Rough figures, taken from calculations and perturbed at random.

Modelling Ga on Cd's site next to Ga on Cd's site in zinc-blende CdTe (F-43m) with approximate HSE06, one finds that the E_b for neutral pair from neutral constituents (energy cost of separating the pair) is 0.97 eV.
Using approximate HSE06, we find that the E_b for neutral pair from neutral constituents (energy cost of separating the pair) for As on C's site next to Si on C's site in C (Fd-3m) is about -2.2 eV.
Using approximate r²SCAN+rVV10 with HSE06 band edges, we find that the electron barrier height for a film of orthorhombic Nb₂B₃ (010) on orthorhombic AlGaN₂ (010) [wurtzite (10-10)] (remark: this method failed a lab check: a barrier's change between two metals on one substrate) is about 1.61 eV.
For the upper bound for the barrier height of long-range 3-D migration of C diffusing interstitially in rutile germania (P4₂/mnm, No. 136, q = +4), approximate r²SCAN yields about 2.83 eV.
For Fm-3m Au(100) on Fm-3m HfN(100), the approximate r²SCAN+rVV10 W_sep is about 2.6 J m⁻².
For reference, the approximate r²SCAN+rVV10 with HSE06 band edges CBO (film − the substrate) for F-43m HfPdSn(100) on P4/nmm PbClF(001) is -1.1 eV.
The approximate r²SCAN value of the E_b for Al_Si⁻ + Vac_Si⁰ -> (Al_Si-Vac_Si)⁻ (energy cost of separating the pair) for Vac_Si-Al_Si in silicon is about 1.3 eV.
Turning to interstitial H at the Al₀.₅Ga₀.₅As/GaAs(001) interface (1.56×10¹⁴ per cm²), the approximate HSE06 dopant energy at the interface relative to that in bulk Al₀.₅Ga₀.₅As amounts to about 0.13 eV.
For the VBO (bottom layer − the top layer) for a PtSTe/MoSSe van der Waals heterostructure (remark: this method failed a lab check: barrier for holes), the approximate r²SCAN+rVV10 with HSE06 band edges value is about -0.67 eV.
The approximate HSE06 charge-state transition level (0/-) under the CBM for B on Ge's site next to a vacancy of Si in zinc-blende SiGe (F-43m, an ordered alloy) is about 1.22 eV.
